This document contains no calculations or measurements, only machine-learned estimates of what each named method would give. Some random noise has been added.

The short answer is that the estimated HSE06 complex binding energy (sum of the two neutral formation energies minus that of the neutral pair) for a single Br atom replacing Ge in the first coordination shell of the Ag_i defect in Ge (Fd-3m) is about 1.93 eV.
For the defect-pair binding energy (all species neutral, positive for attraction) for a complex of substitutional N on the Ge site and a single W interstitial at nearest-neighbour separation in germanium, the estimated HSE06 value is 3.28 eV.
Within estimated HSE06, the neutral-pair binding energy (positive when the pair is more stable than its separate neutral parts) for Pt at an interstitial site and N substituting for Ge on neighbouring sites in SiGe comes to 1.7 eV.
Turning to Cu at a site normally held by Ge immediately neighbouring a substitutional Ag atom in germanium, the estimated HSE06 binding energy (drop in energy from two distant neutral defects to one neutral pair) amounts to 1.2 eV.
The estimated HSE06 number for the binding energy (cost of moving the two defects far apart, all species neutral) of a complex of substitutional Zr on the Si site and the Zr_i defect at nearest-neighbour separation in silicon is 1.52 eV.
The estimated HSE06 result for the binding energy of the added interstitial of a dopant-vacancy complex of composition BeV in Si with Hf at an interstitial site attached (remark: all defects neutral) is 4.6 eV.
Using estimated HSE06, we find that the attachment energy (one extra neutral interstitial joining a neutral cluster, positive if bound) for the Fe_i defect bound to a vacancy with two B on neighbouring lattice sites in Ge (Fd-3m) is about 3.8 eV.
The estimated HSE06 prediction for the pairwise binding energy of the Be-on-Ge substitution with Ag at an interstitial site as its nearest neighbour in SiGe (remark: all defects neutral) is 1.7 eV.
In this work, the interstitial-to-cluster binding energy for an interstitial Ag atom bound to a complex of one vacancy and two Be on adjoining lattice sites in Ge (remark: all defects neutral) at the estimated HSE06 level is about 3.65 eV.
